# Values estimated by a neural network (not simulated directly)

With ML-DFT (r2SCAN), we obtain for Na$_{2}$Cu$_{2}$MgZnTe$_{4}$ in #6 a bulk modulus of 36 GPa.